formula  space group  functional  D(EF) [per eV per atom]
Ni5Ge2Zn2  No. 38  ML-r2SCAN meta-GGA  0.423
TaPd5Al2 intermetallic  No. 139  ML-r2SCAN meta-GGA  0.402